Estimates, from a fitted model

For each compound: ML-estimated band gap E_g [eV]; ML-estimated static dielectric constant ε_s; ML-estimated melting point T_m [kelvin]; ML-estimated shear modulus [GPa]
YbFe$_{0.2}$B$_{2.8}$O$_6$ = 3.74, 8, 1562, 63
Nd$_{0.566}$Ba$_{2.264}$O$_4$ = 3.13, 23, 1869, 35.0
Ge$_{0.05}$W$_{0.95}$S$_2$ = 2.04, 11, 1598, 40.5
In$_{2.92}$Y$_{0.08}$CrO$_6$ = 2.70, 15, 2116, 73
Ba2Na3In3Te8 = 1.73, 13, 1063, 12.2
Cs$_3$Bi$_2$F$_9$ = 4.78, 13, 911, 11.7
Sr$_3$TlS$_4$Cl [I4/mcm, tetragonal] = 2.62, 13, 1387, 21.4
Ag$_2$GeS$_{2.85}$Se$_{0.15}$ = 1.92, 10, 957, 14.9
GeS$_4$TbY = 2.04, 20, 1508, 32.1
Cs$_4$GeO$_4$ = 3.90, 9, 1010, 9.6
Cs$_{0.3}$Na$_{0.7}$Ce$_2$CuSe$_4$ = 1.55, 14, 1515, 21.6
Ga0.95Cr0.05Nb4Se8 = 0.09, 16, 1587, 37.8
K$_{0.57}$Eu$_{0.38}$Zn$_2$P$_2$ = 1.09, 16, 1388, 30.4
PTe$_3$ = 1.03, 18, 561, 9.3
Al4ZnSe7 [Pc] = 3.42, 9, 1479, 23.8
YI$_3$O$_9$ = 4.25, 13, 869, 23.1